SrTi₀.₇₅Sn₀.₂₅O₃/SrHfO₃ interface grown on SrTiO₃(001) / an ML model of a dielectric-dependent hybrid + spin-orbit coupling (remark: this method failed a lab check) / electron barrier from the first layer into the second 2.17 eV
GaN in P63mc, Pd on Ga's site / an ML model of the study of a defect (r²SCAN, against HSE06's band edges) (remark: further charges may be stable) / defect's formation energy in mid-gap, under the growth that favours it 6.44 eV
Lu₃CeNaRb₃Te₂Se₆ in P1̄, #2 / ML-r²SCAN+rVV10 / electron effective mass 2.16 electron masses
Al₂Ga₂Sb₂O₉ in Pbam, #55 / ML-r²SCAN+U / shear modulus 70 GPa
K3Sb in Fm-3m, Ge on Sb's site / ML-HSE06 (remark: further charges may be stable) / transition level above valence band (+1/0) 0.53 eV
amorphous C51Si49 at 2.315 g/cm³ / ML-r²SCAN+rVV10 (remark: a learned potential made the glass) / Young's modulus 191 GPa
single-layer SnS₂ contacted by TaS₂ / ML-r²SCAN+rVV10 with HSE06 band edges (remark: this method failed a lab check) / electron barrier 1.11 eV
SnMg₂Lu₂Na₂Se₈ in P4₃2₁2, #96 / ML-r²SCAN and r²SCAN+rVV10 / static dielectric constant 12.4
gallium tin molybdenum fluoride Ga₇Sn₈MoF₄₀ in P1̄, #2 / ML-r2SCAN / static dielectric constant 13.3
amorphous Ge₂₆Te₁₅Se₄₃S₁₆ / ML-r2SCAN (remark: a learned potential made the glass) / static dielectric constant 9.1
RbY2Ga2 in I4/mmm, (105) surface / ML-r²SCAN+rVV10 / work function 2.69 eV
intermetallic BaCo₂Cu₂Al in Cmmm, #65 / ML-r2SCAN / phonon-limited resistivity at 300 K 35.8 μΩ cm
Li23Mg6V3N16 in I-43m / ML-r2SCAN / mean linear thermal expansion at 300 K 16.3 ppm/K
amorphous Si₀.₆₆Ta₀.₁₈Al₀.₁₆O₁.₆₉₆N₀.₂₁ / ML-r2SCAN (remark: a learned potential made the glass) / formation energy -2.68 eV/atom
SrTi₀.₅Zr₀.₅O₃/Bi₀.₅Y₀.₅ScO₃ interface grown on SrHf₀.₅Ti₀.₅O₃(001) / an ML model of a dielectric-dependent hybrid + spin-orbit coupling (remark: this method failed a lab check) / hole barrier from the first layer into the second -1.08 eV
barium lithium oxide Ba₅Li₂₁O₁₀ in Immm, #71 / ML-r²SCAN+rVV10 / bulk modulus 35.7 GPa
BaSrCdAsP in Cmc21 / ML-r²SCAN+rVV10 / predicted band gap 1.07 eV
SnHgNaRbTe₄ in I4̄, #82 / ML-DD-r²SCANH with spin-orbit coupling / predicted band gap 1.48 eV
amorphous Sn56Ga26Zn18 oxide / ML-r²SCAN+rVV10 (remark: a learned potential made the glass) / density 6.19 g/cm³
AlSb(111)B [F4̄3m] contacted by HfRu(110) [Pm3̄m], coincidence cell 3 / ML-r²SCAN+rVV10 with HSE06 band edges (remark: this method failed a lab check) / electron barrier 1.10 eV
NiZr3O2 in P-4m2 / ML-r²SCAN+rVV10 / predicted band gap 0.00 eV
Sr₃S₁₆O₈ in I4₁/a, #88 / ML-r2SCAN / predicted band gap 2.96 eV
amorphous Al87Lu13 oxynitride with 50% N / ML-r²SCAN+rVV10 (remark: a learned potential made the glass) / density 4.16 g/cm³
Fe₅Y₂Li₂Se₆S₅ in P2₁/c, #14, (112̄) slab / ML-RPBE / adsorption energy of H by RPBE -0.02 eV
α-Ga₂O₃(112̄0) with a Ca overlayer / ML-r2SCAN / interface energy -6.48 J/m²
TeW₄SeO₁₆ in C2/m, #12 / ML-HSE06 / predicted band gap 2.42 eV
Cu2SbAsO7 in R3m / ML-r²SCAN+U and HSE06 / electronic permittivity 3.71
InGaO₃(0001) [P6₃/mmc] with a CaZrO₃(010) [Pnma] overlayer / ML-r²SCAN+rVV10 with HSE06 band edges / valence offset (film less substrate) 0.23 eV
Bi₂SiO₅(100) [Cmc2₁] with a LiBr(100) [Fm3̄m] overlayer / ML-r²SCAN+rVV10 with HSE06 band edges / valence offset (film less substrate) 0.73 eV
In0.3125Al0.125Ga0.5625N/Al0.375Ga0.625N on GaN(0001) / ML-HSE06 + spin-orbit coupling (remark: this method failed a lab check) / hole barrier from the first layer into the second 0.52 eV
ordered ZnTe₀.₅Se₀.₅ in I4̄2d, #122, point defect Al_Zn / ML-HSE06 (remark: further charges may be stable) / transition level above valence band (+1/0) 2.28 eV
Cs3Ba2CaTe3Br3 in Cmme / ML-r²SCAN+rVV10 / hole mass 1.49 m_e